compound & space group & system & functional & remark & result \\
\hline
Sr5Si3 on a ZnO(0001) substrate & - & - & ML-r2SCAN with HSE06 band edges & this method failed a lab check & ΦBn -0.59 eV \\
YCu2Sn2 & C2/m & - & ML-r2SCAN & - & estimated E_gap 0.00 eV \\
BaGdBr5 & C2/c & - & ML-r2SCAN+U & - & formation energy from the elements -2.30 eV/atom \\
Li2UTe2O10 & C2/m & - & ML-r2SCAN & - & electron effective mass m* 12.9 m₀ \\
Zr3Tl on an a-Al2O3 substrate & - & - & ML-r2SCAN & a learned potential made the glass; this method failed a lab check & gate electrode EWF 3.77 eV \\
TaTc on an a-ZrO2 substrate, with 7 interfacial O atoms per nm² & - & - & ML-r2SCAN & a learned potential made the glass & unrelaxed work of adhesion 3.16 J m⁻² \\
amorphous As93Sr7 oxide & - & - & ML-HSE06 & a learned potential made the glass & estimated bandgap energy with band tails included 4.23 eV \\
F-43m BP(100) on P-62m CaAgP(10-10) & - & - & ML-r2SCAN+rVV10 & this method failed a lab check & separation work 2.39 J m⁻² \\
Ir(001) on Ta2O5(110) (B-type pentoxide structure) & - & - & ML-r2SCAN+rVV10 & this method failed a lab check & ideal work of separation (W_sep) 1.46 J m⁻² \\
K2ZrTeS2 & Cmcm & neutral point defect v_Zr, Zr-rich & ML-r2SCAN+rVV10 & - & E_form 6.76 eV \\
ML WS2 covered by a-Hf0.7Al0.3O1.85 & - & - & ML-r2SCAN with hybrid band edges & a learned potential made the glass; this method failed a lab check & electron injection barrier 1.96 eV \\
GaN & P63mc & point defect v_Ga & ML-r2SCAN with HSE06 band edges & further charges may be stable & transition level ε(0/-1) measured from the VBM 1.46 eV \\
P4/nmm BiOF(001) on P63/mmc WSe2(0001) & - & - & ML-r2SCAN+rVV10 with HSE06 band edges & - & valence-band offset (film minus the substrate) -2.42 eV \\
Tl2GeBr6 & Fm-3m & - & ML-GW (G0W0 from r2SCAN) & - & estimated E_gap 2.39 eV \\
glassy Ge14Te12Se74 (at.%) & - & - & ML-HSE06 & a learned potential made the glass & estimated E_gap (excl. tail states) 2.03 eV \\
Rb6NpO6 & R-3 & at 300 K & ML-r2SCAN & - & monoisotopic lattice thermal conductivity 1.43 W/(m·K) \\
glassy Ba0.58Hf0.42O1.05N0.246 & - & - & ML-r2SCAN with HSE06's shift & a learned potential made the glass; this method failed a lab check & estimated Tauc gap energy ET 3.51 eV \\
Na6AmO6 & R-3 & - & ML-r2SCANh & - & total (electronic + ionic) dielectric constant 8.6 \\
Ba2Sr2SiTe2 & Fdd2 & - & ML-r2SCAN+rVV10 & - & modulus of rigidity 17.5 GPa \\
Zr3Bi2S2 & I213 & neutral point defect v_Zr, Zr-rich & ML-r2SCAN & - & E_form 1.35 eV \\
NaSr3AsO6 & P-1 & - & ML-HSE06 & - & clamped-ion dielectric permittivity ε(∞) 3.25 \\
glassy Hf0.43W0.36Mg0.21O1.728N0.281 & - & - & ML-r2SCAN+rVV10 & a learned potential made the glass & formation energy per atom -2.74 eV/atom \\
Cd2Ge2AsN3 & C2 & (20-1)-oriented surface & ML-r2SCAN & - & IP 5.11 eV \\
Li6Ho(BO3)3 & P21/c & point defect Be_B & ML-r2SCAN with HSE06 band edges & further charges may be stable; 4f levels left out & transition level ε(0/-1) measured from the VBM 1.53 eV \\
Ti3Zn12Sn & P4/mmm & Ti and Sn on each other's sites, charge: 0 & ML-r2SCAN & - & energy cost of swapping two nearby atoms 0.55 eV \\
Nd3CoGaS7 & P63 & - & ML-r2SCAN+rVV10 & - & formation energy from the elements -1.77 eV/atom \\
monolayer MoTe2 on NbS2 & - & - & ML-r2SCAN+rVV10 with HSE06 band edges & this method failed a lab check & ΦBn 1.41 eV \\
glassy Ge0.57Mg0.38Ti0.05O1.023N0.398 & - & - & an ML model of a learned potential & - & mass per unit volume 3.67 g cm⁻³ \\
Sc5Rh2Au4 & Pbam & (170)-oriented surface & ML-r2SCAN & - & surface energy 1.34 J m⁻² \\
La in the Pt matrix (T = 650 K) & - & - & ML-r2SCAN & - & ΔG_seg (bulk → GB) -1.39 eV \\
Al3Ba on an a-Al2O3 substrate & - & - & ML-r2SCAN & a learned potential made the glass & unrelaxed work of adhesion 1.37 J m⁻² \\
In0.5625Al0.0625Ga0.375As/CdS0.9375Se0.0625 heterostructure on a (001) InP substrate & - & - & ML-HSE06+SOC & this method failed a lab check & conduction-band offset (second layer minus the first layer) 0.04 eV \\